Source of all values: a machine-learned model estimating the named method's output, not calculations or measurements. Some random noise has been added.

For a layer of Sn(100) on a substrate of anti-anatase-type Mo2N(101) with 7.9e14 F atoms per square centimetre sandwiched between them (remark: this method has passed no lab check, and failed one on pairs that react), we find the ML-estimated r2SCAN+rVV10 work of separation (relaxed separated slabs minus the joined interface, per unit area, with the impurity on its preferred side) to be about 0.4 J/m².
The ML-estimated r2SCAN data give the work of separation for the Rh(111)/PtSi(011) (MnP structure) interface after the addition of Al at 10.3 atoms per nm² (remark: not checked against measurements) as about 2.69 J/m2.
For the Re(0001)/MgO(110) (rock salt structure) boundary decorated with S at 1/3 monolayer coverage (remark: not checked against measurements), the ML-estimated r2SCAN relaxed interfacial work of separation is 0.4 J/m2.
Turning to the interface between TiAl(101) and ZrO2-ended BaZrO3(001) (cubic perovskite structure) containing H at an areal density of 9.7 nm^-2 (remark: not checked against measurements), the ML-estimated r2SCAN interfacial work of separation (both surfaces relaxed, impurity retained by the one that binds it more strongly) amounts to 0.5 J/m2.
Result for the Pd(111)/Pt-ended PtCoO2(0001) (delafossite structure) interface after the addition of a sheet density of 4.2e14 Cr atoms per cm² (remark: this method has passed no lab check, and failed one on pairs that react), ML-estimated r2SCAN+rVV10 level, relaxed work of adhesion: 4.11 J/m2.
The relaxed work of separation (impurity left on the energetically preferred surface) for Cu(111) on Ta3N5(011) (pseudobrookite structure) with N at 0.61 monolayer coverage where the two meet (remark: this method failed its lab check), according to ML-estimated r2SCAN+rVV10, is 0.4 J/m².
If ML-estimated r2SCAN+rVV10 is used for the W(110)-on-C-ended ζ-Fe2N-type W2C(110) interface carrying 3.1 H atoms per square nanometre (remark: this method has passed no lab check, and failed one on pairs that react), the resulting relaxed work of separation (impurity left on the energetically preferred surface) is about 4.0 J/m2.
Our ML-estimated r2SCAN estimate of the separation energy per unit area (after relaxation, impurity kept on the side that minimizes the energy) for an overlayer of TiN(001) on C49-type TiSi2(001) with H at 10.5 atoms per nm² at the buried interface (remark: not checked against measurements) is 0.4 J/m².
For reference, the ML-estimated r2SCAN+rVV10 work of separation for the In(101)/Ta-ended TaB2(0001) (aluminium diboride structure) interface after the addition of O at an areal density of 4.0 nm^-2 (remark: this method has passed no lab check, and failed one on pairs that react) is 1.93 J/m².
At the ML-estimated r2SCAN level, the relaxed work of adhesion for a film of RuAl(110) on rhombohedral MoB2-type MoB2(10-14) with Mg at 5.3 atoms per nm² at the interface (remark: not checked against measurements) is about 1.88 J/m².
For Hf(0001) on Pd2Si(11-21) (Fe2P structure) with 2.8e14 Ti atoms per square centimetre where the two meet (remark: not checked against measurements), the relaxed work of separation expected from ML-estimated r2SCAN is about 3.3 J/m2.
Result for a film of K(110) on TaN(110) (rock salt structure) with S at an areal density of 5.7 nm^-2 at the interface (remark: this method has passed no lab check, and failed one on pairs that react), ML-estimated r2SCAN+rVV10 level, relaxed separation energy per unit area: about 2.0 J/m².
